Machine-learning estimates, not calculations

Task: estimate the surrogate HSE06 result for an arsenic atom occupying a hafnium site next to a tantalum atom occupying a hafnium site in monoclinic HfO2 [P21/c] (remark: shallow levels aren't counted).
Answer: +2/0 level below the conduction band minimum 2.59 eV

Task: estimate the surrogate HSE06 result for a Cr atom at an interstitial site next to interstitial O in bixbyite In2O3.
Answer: Fermi-level-dependent binding energy at the conduction band's bottom 1.74 eV

Task: estimate the ML-HSE06 result for Fe atom at an interstitial site [0] in Al2O3 (θ-phase).
Answer: migration energy 0.14 eV

Task: estimate the ML-estimated HSE06 result for Ga occupying one Si site adjacent to a single C atom replacing Si in zinc-blende SiGe [F-43m] (an ordered alloy).
Answer: binding energy of the pair in charge state -1 0.09 eV

Q: What does ML-estimated HSE06 give for the nearest-neighbour configuration of an interstitial Be atom and the Ge-on-Ga substitution in wurtzite GaN?
A: The binding energy (positive if they attract) (between neutral defects) is 0 eV.

Q: What does ML-predicted r2SCAN give for migration of interstitial arsenic in SiC [P63mc] (4H, charge -1)?
A: The kinetic barrier to long-range diffusion is 1.68 eV.

Task: estimate the surrogate HSE06 result for the As-on-O substitution next to the Ni_i defect in rutile GeO2 [P42/mnm].
Answer: stabilization energy of the pair in As_O(0) + Ni_i(+2) → As_O–Ni_i(+2) 0.76 eV

Q: What does ML-HSE06 give for the Mg_Ti-P_Ti pair in anatase TiO2 [I41/amd] (remark: shallow levels aren't counted)?
A: The transition level above valence band (+1/-1) is 1.2 eV.

Task: estimate the estimated HSE06 result for one S atom in place of a host O atom in the first coordination shell of Sn on the Zn sublattice in wurtzite ZnO.
Answer: binding energy (positive if they attract) (S_O(0) + Sn_Zn(+1) + e⁻ → S_O–Sn_Zn(0)) -0.01 eV

Q: What does ML-estimated HSE06 give for Co migration by the interstitial mechanism in SnO [P4/nmm] (tetragonal, charge +3)?
A: The hopping barrier for long-range diffusion is 0.96 eV.

Task: estimate the surrogate HSE06 result for Br_O–V_O pair in charge state +3 in Sc2O3 [Ia-3] (bixbyite).
Answer: kinetic barrier to long-range diffusion 2.22 eV

Q: What does estimated HSE06 give for a single C atom replacing B directly beside Lu on the B sublattice in bulk hexagonal BN?
A: The charge-conserving binding energy for C_B(0) + Lu_B(-1) → C_B–Lu_B(-1) is 1.31 eV.

Task: estimate the ML-estimated HSE06 result for the first-neighbour pair formed by the Fe interstitial and Si substituting for N in wurtzite AlN.
Answer: binding energy (positive if they attract) (Fermi level at mid-gap) 1.38 eV

Q: What does surrogate HSE06 give for interstitial carbon adjacent to interstitial vanadium in alpha-quartz silica?
A: The E_bind for (C_i-vanadium_i) (q = +4) from C_i (q = +2) + vanadium_i (q = +2) (isolated defects minus complex) is -2.52 eV.

Task: estimate the ML-predicted HSE06 result for the nearest-neighbour configuration of a single O interstitial and Ag substituting for Si in Si-I.
Answer: energy lowering upon pairing, Ag_Si(0) + O_i(0) → Ag_Si–O_i(0) 0.5 eV

Q: What does ML-predicted HSE06 give for one Cl atom in place of a host O atom and one Nb atom in place of a host Al atom side by side in rhombohedral LaAlO3 [R-3c]?
A: The energy gain upon Cl_O(+1) + Nb_Al(+2) → Cl_O–Nb_Al(+3) is -0.21 eV.

Q: What does estimated HSE06 give for Ga on As's site next to interstitial F in zinc-blende BAs?
A: The Fermi-level-dependent binding energy at mid-gap is 0.62 eV.

Q: What does surrogate HSE06 give for the S-on-O substitution directly beside Li occupying one Zr site in monoclinic ZrO2 (remark: shallow levels aren't counted)?
A: The charge transition level (+1/-1) below the conduction band minimum is 2.75 eV.

Q: What does ML-r2SCAN give for Ga migration by the interstitial mechanism in AlAs [F-43m] (zinc-blende, charge 0)?
A: The long-range migration barrier is 1.15 eV.

Q: What does ML-predicted HSE06 give for the Sc_Mg-Zr_Mg pair in MgO [Fm-3m]?
A: The binding energy, neutral complex from neutral partners is 0.58 eV.

Q: What does estimated HSE06 give for F at an As site next to interstitial H in CuAu-I ordered InGaAs2 (an ordered alloy)?
A: The defect-pair binding energy for F_As(+2) + H_i(+1) → F_As–H_i(+3) is 0.11 eV.

Task: estimate the ML-predicted HSE06 result for substitutional Li on the Ca sublattice paired with O substituting for F in cubic CaF2 (remark: shallow levels aren't counted).
Answer: transition level below conduction band (0/-1) 6.45 eV

Q: What does ML-predicted HSE06 give for a complex of B in place of one C atom and a Mn interstitial in diamond?
A: The pair binding energy (B_C(-1) + Mn_i(+1) → B_C–Mn_i(0)) is 1.59 eV.

Task: estimate the estimated HSE06 result for a complex of Ti on the Be site and a N_i interstitial in wurtzite BeO [P63mc] (remark: shallow levels aren't counted).
Answer: depth of the 0/-1 level below the CBM 3.41 eV